1. K4ZnMnV4O14 (P-4): ML-r2SCAN+U and HSE06 static dielectric constant κ 8
2. SnS2 (stannic sulfide) (R-3m), zinc at the tin position (Zn_{Sn}), at the chemical potential limit most favorable to the defect: ML-r2SCAN+rVV10 with HSE06 band edges (remark: further charges may be stable) energy of defect formation with the Fermi level at the gap centre 1.8 eV